Surrogate-model predictions for materials that may not exist

Q: What does ML-r2SCAN with HSE06 band edges give for H<sub>i</sub> in triclinic Mg<sub>8</sub>PbGe<sub>7</sub>As<sub>12</sub>P<sub>4</sub> in P1 (in the growth that favours it most) (remark: further charges may be stable)?
A: The midgap formation energy is 1.31 eV.

Task: estimate the ML-r2SCAN with HSE06 band edges result for Si<sub>Mo</sub> in rhombohedral In<sub>2</sub>Mo<sub>3</sub>O<sub>12</sub> (indium molybdenum oxide) in R-3c (in the growth that favours it most) (remark: further charges may be stable).
Answer: midgap formation energy 3.05 eV

Q: What does ML-r2SCAN with HSE06 band edges give for O<sub>P</sub> in orthorhombic IrPTe in Pbca (in the growth that favours it most) (remark: further charges may be stable)?
A: The midgap formation energy is 2.65 eV.

Task: estimate the ML model of the study of a defect (r2SCAN, against HSE06's band edges) result for H<sub>i</sub> in orthorhombic CaTa<sub>2</sub>O<sub>6</sub> (calcium tantalum oxide) in Pmc2<sub>1</sub> (remark: further charges may be stable).
Answer: E<sub>f</sub>(defect) at E<sub>F</sub> = (E<sub>V</sub> + E<sub>C</sub>)/2 for the most favorable chemical potentials -0.27 eV

Q: What does an ML model of the study of a defect (r2SCAN, against HSE06's band edges) give for H<sub>i</sub> in tetragonal ScHf<sub>2</sub>O<sub>4</sub>(AsO<sub>4</sub>) in I-42m (remark: further charges may be stable)?
A: The E<sub>f</sub>(defect) at E<sub>F</sub> = (E<sub>V</sub> + E<sub>C</sub>)/2 for the most favorable chemical potentials is 1.19 eV.

Task: estimate the ML-r2SCAN with HSE06 band edges result for interstitial Li in Zr3TiO8 in I-42m (in the growth that favours it most) (remark: further charges may be stable).
Answer: midgap formation energy -0.05 eV

Task: estimate the ML-r2SCAN with HSE06 band edges result for N<sub>O</sub> in tetragonal Ba<sub>2</sub>SnO<sub>4</sub> (barium tin oxide) in I4/mmm (in the growth that favours it most) (remark: further charges may be stable).
Answer: midgap formation energy 2.51 eV

Task: estimate the ML-r2SCAN with HSE06 band edges result for Sb on Sn's site in Mg5Ti2Zn5Sn3O20 in P4122 (in the growth that favours it most) (remark: further charges may be stable).
Answer: midgap formation energy -0.90 eV

Q: What does ML-r2SCAN+rVV10 with HSE06 band edges give for H<sub>i</sub> in trigonal KInBr<sub>3</sub> (potassium indium bromide) in P-3 (in the growth that favours it most) (remark: further charges may be stable)?
A: The midgap formation energy is 1.52 eV.

Q: What does ML-r2SCAN+rVV10 with HSE06 band edges give for Cd<sub>i</sub> in cubic Cd<sub>3</sub>GeSe<sub>4</sub> in P-43m (in the growth that favours it most) (remark: further charges may be stable)?
A: The midgap formation energy is 1.53 eV.

Task: estimate the ML-r2SCAN+rVV10 with HSE06 band edges result for O<sub>As</sub> in orthorhombic MgSnAsP in I2<sub>1</sub>2<sub>1</sub>2<sub>1</sub> (in the growth that favours it most) (remark: further charges may be stable).
Answer: midgap formation energy 2.81 eV

Task: estimate the ML model of the study of a defect (r2SCAN+rVV10, against HSE06's band edges) result for H<sub>i</sub> in orthorhombic InSiAs in Imm2 (remark: further charges may be stable).
Answer: E<sub>f</sub>(defect) at E<sub>F</sub> = (E<sub>V</sub> + E<sub>C</sub>)/2 for the most favorable chemical potentials 1.59 eV

Q: What does ML-r2SCAN with HSE06 band edges give for Zn<sub>Ga</sub> in hexagonal GaN (gallium nitride) in P6<sub>3</sub>mc (in the growth that favours it most) (remark: further charges may be stable)?
A: The midgap formation energy is 1.53 eV.

Q: What does ML-r2SCAN with HSE06 band edges give for K<sub>Ra</sub> in tetragonal Rb<sub>4</sub>RaHf<sub>4</sub>Al<sub>2</sub>O<sub>14</sub> in P4/mbm (in the growth that favours it most) (remark: further charges may be stable)?
A: The midgap formation energy is -0.77 eV.

Task: estimate the ML-r2SCAN+rVV10 with HSE06 band edges result for Si<sub>P</sub> in hexagonal SrIn<sub>2</sub>P<sub>2</sub> (strontium indium phosphide) in P6<sub>3</sub>/mmc (in the growth that favours it most) (remark: further charges may be stable).
Answer: midgap formation energy 0.33 eV

Q: What does ML-r2SCAN with HSE06 band edges give for V<sub>Si</sub> in monoclinic ordered Al<sub>0.5</sub>Ga<sub>0.5</sub>CuSi<sub>2</sub>N<sub>4</sub> in C2 (in the growth that favours it most) (remark: further charges may be stable)?
A: The midgap formation energy is 4.17 eV.

Q: What does ML-r2SCAN+rVV10 with HSE06 band edges give for Si<sub>Ga</sub> in tetragonal Ga<sub>2</sub>ScSb<sub>3</sub> (gallium scandium antimonide) in I-4m2 (in the growth that favours it most) (remark: further charges may be stable)?
A: The midgap formation energy is 0.72 eV.

Q: What does ML-r2SCAN with HSE06 band edges give for Pr<sub>Yb</sub> in monoclinic LiYbYWO<sub>6</sub> in P2<sub>1</sub> (in the growth that favours it most) (remark: further charges may be stable)?
A: The midgap formation energy is 0.58 eV.

Task: estimate the ML-r2SCAN with HSE06 band edges result for O on Sb's site in IrSb2 in P21/c (in the growth that favours it most) (remark: further charges may be stable).
Answer: midgap formation energy 2.84 eV

Task: estimate the ML-r2SCAN with HSE06 band edges result for Ho on Ca's site in Ca2V2O7 in C2/m (in the growth that favours it most) (remark: further charges may be stable).
Answer: midgap formation energy -0.69 eV

Q: What does an ML model of the study of a defect (r2SCAN, against HSE06's band edges) give for interstitial N in Be2Sn2AsP3 in C2 (remark: further charges may be stable)?
A: The E<sub>f</sub>(defect) at E<sub>F</sub> = (E<sub>V</sub> + E<sub>C</sub>)/2 for the most favorable chemical potentials is 3.53 eV.

Task: estimate the ML-r2SCAN with HSE06 band edges result for Ga<sub>Ge</sub> in tetragonal GeO<sub>2</sub> in P4<sub>2</sub>/mnm (in the growth that favours it most) (remark: further charges may be stable).
Answer: midgap formation energy 0.66 eV

Task: estimate the ML-r2SCAN with HSE06 band edges result for Se vacancy in Zr7SeO16 in Immm (in the growth that favours it most) (remark: further charges may be stable).
Answer: midgap formation energy 1.54 eV

Task: estimate the ML-r2SCAN+rVV10 with HSE06 band edges result for V<sub>Be</sub> in monoclinic CdBeSe<sub>2</sub> (cadmium beryllium selenide) in Cm (in the growth that favours it most) (remark: further charges may be stable).
Answer: midgap formation energy 0.64 eV